Estimates for ideal, clean interfaces

Calculations on Fm-3m YB12(110) on R-3 BiI3(01-12) with surrogate r²SCAN+rVV10 (remark: this method failed a lab check: work of separation) yield a separation work of 1.2 J/m².
Calculations on cubic ZrRu(110) on top of cubic LaSn$_{3}$(100) with surrogate r²SCAN+rVV10 yield a separation work of 2.9 J/m².
Calculations on Fm-3m Pt(111) on Pm-3m TbMg(111) with surrogate r²SCAN+rVV10 yield a separation work of 4.27 J/m².
Calculations on B3 AlSb(110) on top of cubic antiperovskite Na$_{3}$OCl(100) with surrogate r²SCAN+rVV10 yield a separation work of 1.27 J/m².
With surrogate r²SCAN+rVV10, we obtain for orthorhombic Cu$_{3}$Ge(001) on top of tetragonal Cr$_{5}$B$_{3}$(001) a separation work of 4.15 J/m².
With surrogate r²SCAN+rVV10, we obtain for P-3m1 BaMg2Sb2(0001) on F-43m ZnSe(111)A a separation work of 0.77 J/m².
With surrogate r²SCAN+rVV10, we obtain for cubic MgPd(100) on top of cubic Mg$_{3}$NF$_{3}$(100) (remark: this method failed a lab check: work of separation) a separation work of 1.25 J/m².
Calculations on tetragonal NbAs(103) on top of CsCl-type TiTc(111) with surrogate r²SCAN+rVV10 yield a separation work of 3.52 J/m².